## amorphous Ge31Sb18Se51
ML-r2SCAN+D3 results
remark: a learned potential made the glass
formation energy: -0.12 eV/atom